Estimates for ideal, clean interfaces

surrogate r2SCAN+rVV10 gives a fcc Cu(110)/cubic Ba3SnO(110) junction a work of separation of 1.3 J m⁻².
surrogate r2SCAN+rVV10 predicts that the Os(0001)–WSi2(110) (molybdenum disilicide type) interface (remark: this method has passed no lab check, and failed one on pairs that react) has a work of separation of 4.88 J m⁻².
surrogate r2SCAN+rVV10 predicts that a hexagonal CaIn2P2(0001)/rhombohedral RbSmO2(0001) junction has a work of separation of 0.42 J m⁻².
surrogate r2SCAN+rVV10 gives Pd(111) on LaPO4(010) (monazite structure) (remark: this method failed a lab check: a work of adhesion's change between two substrates) a work of separation of 0.73 J m⁻².
surrogate r2SCAN+rVV10 gives an orthorhombic YFeO3(001)/tetragonal Na2HgO2(110) junction a work of separation of 1.09 J m⁻².
surrogate r2SCAN+rVV10 gives a hexagonal MoS2(0001)/orthorhombic AlInN2(110) [wurtzite (10-10)] junction a work of separation of 0.64 J m⁻².
surrogate r2SCAN+rVV10 gives a tetragonal MoSi2(001)/monoclinic TaON(100) junction (remark: this method failed a lab check: work of separation) a work of separation of 1.99 J m⁻².
surrogate r2SCAN+rVV10 predicts that a hcp Lu(10-11)/cubic ZrN(100) junction has a work of separation of 2.97 J m⁻².